Machine-learning estimates, not calculations

Q: What does ML-predicted r2SCAN+rVV10 give for the fluorite-type PbF2(111)/AgMg(110) interface (remark: this method failed a lab check: a work of adhesion's change between two substrates)?
A: The W_sep is 1 J/m^2.

Q: What does ML-predicted r2SCAN+rVV10 give for orthorhombic SiS2(110) covered by cubic ScAl3(100) (remark: this method failed a lab check: work of separation)?
A: The W_sep is 0.5 J/m^2.